Rough figures, taken from calculations and perturbed at random

approximate HSE06 run on monoclinic HfO2 (P21/c), Nb on Hf's site next to interstitial F (remark: Nb_Hf–F_i can rearrange into a lower defect) finished: transition level above valence band (0/-1) = 4.11 eV
approximate r2SCAN run on 3C-SiC, -1 state of mobile interstitial Cl (remark: At the lowest form or the saddle a carrier is only weakly bound, and spreads over much of the supercell) finished: kinetic barrier to long-range diffusion (in all three dimensions) = 1.23 eV
approximate HSE06 run on α-quartz SiO2, Ge_Si substitution paired with a H_i interstitial finished: pair binding energy (Ge_Si(0) + H_i(-1) → Ge_Si–H_i(-1)) = 1.15 eV
approximate HSE06 run on Hf0.5Zr0.5O2 in hafnia's polar orthorhombic form, with Hf and Zr in alternate (001) planes, first-neighbour pair formed by Ga occupying one Hf site and the Ga_Hf substitutional defect (remark: the host may rearrange around Ga_Hf–Ga_Hf(0)) finished: ε(0/-2) above the valence band maximum = 1.45 eV